Surrogate-model predictions

According to surrogate r²SCAN+rVV10, a CuZn(110) coating on BaO-terminated cubic perovskite-type BaTiO3(001) (remark: this method failed a lab check: a work of adhesion's change between two substrates) has a reversible work per unit area to separate the interface into two free surfaces of 0.7 J/m².
According to surrogate r²SCAN+rVV10, cubic Mo3Ge(111)/monoclinic CuAl(001) has a work per unit area to separate the interface into two free surfaces of 3.7 J/m².
At the surrogate r²SCAN+rVV10 level, orthorhombic LaGaO3(001)/cubic KTaO3(110) shows a work per unit area to separate the interface into two free surfaces of 3 J/m².
At the surrogate r²SCAN+rVV10 level, F-43m YNiSb(110) on C2/m SrBi2O4(100) shows a work per unit area to separate the interface into two free surfaces of 1 J/m².
At the surrogate r²SCAN+rVV10 level, fcc Rh(111)/cubic InP(111)B (remark: this method failed a lab check: work of separation) shows a work per unit area to separate the interface into two free surfaces of 3.7 J/m².
At the surrogate r²SCAN+rVV10 level, cubic DyH2(111)/MoSi2-type OsAl2(001) (remark: this method failed a lab check: work of separation) shows a work per unit area to separate the interface into two free surfaces of 2 J/m².
According to surrogate r²SCAN+rVV10, hexagonal AlN(10-10)/rhombohedral CuInO2(01-12) has a work per unit area to separate the interface into two free surfaces of 1.7 J/m².
According to surrogate r²SCAN+rVV10, R-3 CaSnF6(01-12) on P63/mmc MoSe2(0001) has a work per unit area to separate the interface into two free surfaces of 0.2 J/m².
At the surrogate r²SCAN+rVV10 level, α2-Ti3Al(0001)/rhombohedral Ti5Al2C3(0001) shows a work per unit area to separate the interface into two free surfaces of 4.2 J/m².
At the surrogate r²SCAN+rVV10 level, trigonal BaMg2As2(0001)/tetragonal LaOF(100) shows a work per unit area to separate the interface into two free surfaces of 1.3 J/m².
According to surrogate r²SCAN+rVV10, P21/c La2SiO5(100) on Pbca HfO2(010) has a work per unit area to separate the interface into two free surfaces of 1.8 J/m².
At the surrogate r²SCAN+rVV10 level, CsCl-type YbIn(100)/monoclinic Ga2Se3(010) (remark: this method failed a lab check: work of separation) shows a work per unit area to separate the interface into two free surfaces of 2.1 J/m².
According to surrogate r²SCAN+rVV10, hexagonal MnSb(10-10)/orthorhombic IrSi(101) has a work per unit area to separate the interface into two free surfaces of 2 J/m².
According to surrogate r²SCAN+rVV10, cubic Ca(111)/hexagonal MoN(11-20) has a work per unit area to separate the interface into two free surfaces of 2.6 J/m².
At the surrogate r²SCAN+rVV10 level, I4/m CsAgO(110) on I41/amd YVO4(100) shows a work per unit area to separate the interface into two free surfaces of 0.4 J/m².
At the surrogate r²SCAN+rVV10 level, cubic Si(111)/orthorhombic InI(001) shows a work per unit area to separate the interface into two free surfaces of 1.1 J/m².